Machine-learning estimates, not calculations

ML-estimated r2SCAN+rVV10 gives HfGe₂(001) (Cmcm)/LaCrO₃(001) (Pnma) (remark: this method failed a lab check: work of separation) an interface separation energy of 1.63 J/m^2.